Calculated results with some random noise added

Formula	Symmetry	Case	Functional	Remark	Result
w-AlN	-	complex of boron replacing an aluminum atom and an yttrium atom occupying an aluminum site	approximate HSE06	-	binding energy (positive if they attract) (B_Al(0) + Y_Al(0) → B_Al–Y_Al(0)) 0.39 eV
monoclinic HfO2	-	nearest-neighbour configuration of Si on the Hf sublattice and a single N atom replacing O	approximate HSE06	-	E_B (neutral) 1.4 eV
monoclinic Ga2O3	-	Hf_Ga-Zn_Ga pair	approximate HSE06	-	fixed-charge binding energy for Hf_Ga(+1) + Zn_Ga(-1) → Hf_Ga–Zn_Ga(0) 1.07 eV
monoclinic ZrO2	-	nearest-neighbour configuration of F occupying one O site and the Nb_Zr substitutional defect	approximate HSE06	-	binding energy (attraction positive) for F_O(+1) + Nb_Zr(0) → F_O–Nb_Zr(+1) -0.56 eV
zircon-type HfSiO4	-	one N atom in place of a host O atom with a single Ti atom replacing Hf as its nearest neighbour	approximate HSE06	-	binding energy of the pair in charge state 0 0.18 eV
α-quartz SiO2	P3221	complex of Ge at a site normally held by Si and the F interstitial at nearest-neighbour separation	approximate HSE06	Ge_Si–F_i can rearrange into a lower defect; F_i can rearrange into a lower defect	stabilization energy of the pair in Ge_Si(0) + F_i(0) → Ge_Si–F_i(0) 0.06 eV
bulk 2H-WS2	-	complex of N in place of one S atom and Re replacing a W atom	approximate HSE06	the donor level of Re_W is probably too deep	binding energy (positive if they attract) (N_S(-1) + Re_W(+1) → N_S–Re_W(0)) 0.15 eV
rhombohedral LaAlO3	-	nearest-neighbor pair of an oxygen vacancy and a Hf_Al substitution	approximate HSE06	-	complex binding energy, Hf_Al(+1) + v_O(0) → Hf_Al–v_O(+1) -0.09 eV
zinc-blende GaAs	-	one C atom in place of a host As atom adjacent to Ga at a site normally held by As	approximate HSE06	-	pair binding energy (C_As(-1) + Ga_As(+1) + h⁺ → C_As–Ga_As(+1)) 0.82 eV
diamond-cubic Ge	-	N_Ge substitutional defect and a single Ga atom replacing Ge side by side	approximate HSE06	-	binding energy of the complex formed via Ga_Ge(-1) + N_Ge(0) → Ga_Ge–N_Ge(-1) 0.78 eV
α-Al2O3	R-3c	nearest-neighbor pair of an O interstitial and a H_i interstitial	approximate HSE06	the host may rearrange around H_i–O_i(+3); the host may rearrange around O_i(+2)	pair binding energy (H_i(+1) + O_i(+2) → H_i–O_i(+3)) -0.43 eV
zinc-blende GaP	-	substitutional O on the P site in the first coordination shell of a single Si atom replacing Ga	approximate HSE06	-	reaction energy gain for O_P(-1) + Si_Ga(+1) → O_P–Si_Ga(0) 0.75 eV
hexagonal La2O3	-	H at an interstitial site with an extra H atom between lattice sites as its nearest neighbour	approximate HSE06	-	binding energy (positive if they attract) (Fermi level at the conduction band's bottom) 0.05 eV
rutile GeO2	P42/mnm	1NN complex of an empty Ge lattice site with a single As atom replacing Ge	approximate HSE06	As_Ge–v_Ge(+1) can rearrange into a lower defect; the host may rearrange around As_Ge–v_Ge(+1); As_Ge–v_Ge can rearrange into a lower defect; v_Ge(0) can rearrange into a lower defect; the host may rearrange around v_Ge(0); v_Ge can rearrange into a lower defect	binding energy associated with As_Ge(+1) + v_Ge(0) → As_Ge–v_Ge(+1) 0.28 eV
hexagonal GaN	-	Sn on Ga's site next to interstitial H	approximate HSE06	-	binding energy (positive if they attract) (Fermi level at mid-gap) -0.75 eV
diamond cubic Si	Fd-3m	As substituting for Si next to a C atom at an interstitial site	approximate HSE06	-	binding energy (positive if they attract) (As_Si(+1) + C_i(0) → As_Si–C_i(+1)) 0.69 eV
sinoite (Si2N2O)	-	vacancy of O next to interstitial H	approximate HSE06	-	energy gain upon v_O(-1) + H_i(-1) → v_O–H_i(-2) 0.25 eV
wurtzite ZnO	-	Li_Zn-Na_Zn pair	approximate HSE06	a level of Li_Zn(0) may be missing; Li_Zn probably holds its hole too weakly here; a level of Na_Zn may be missing	binding energy of the neutral pair 1.09 eV
anatase TiO2	-	complex of substitutional Mg on the Ti sublattice and an O vacancy	approximate HSE06	-	association energy for Mg_Ti(-2) + v_O(+2) → Mg_Ti–v_O(0) 0.25 eV
zinc-blende SiGe	-	As on the Si sublattice and O at an interstitial site side by side, an ordered alloy	approximate HSE06	As_Si–O_i(+1) can rearrange into a lower defect	charge-neutral pair binding energy -0.2 eV
zinc-blende ZnSe	-	1NN complex of a vacant Se site with Li on the Zn sublattice	approximate HSE06	-	reaction energy gain for Li_Zn(-1) + v_Se(+2) → Li_Zn–v_Se(+1) 0.9 eV
bulk hexagonal BN	-	N_B-N_B complex	approximate HSE06	-	binding energy of the complex formed via N_B(0) + N_B(0) → N_B–N_B(0) 0.15 eV
4H-SiC	-	nearest-neighbor pair of an O interstitial and a H_i interstitial	approximate HSE06	-	pair binding energy at total charge +1 2.35 eV
crystalline InGaZnO4, with Ga and Zn ordered in rows	-	N_O-V_O complex	approximate HSE06	the host may rearrange around N_O–v_O(+4); N_O–v_O(+4) may not be converged; the host may rearrange around N_O(+2)	binding energy (positive if they attract) (N_O(+2) + v_O(+2) → N_O–v_O(+4)) -0.27 eV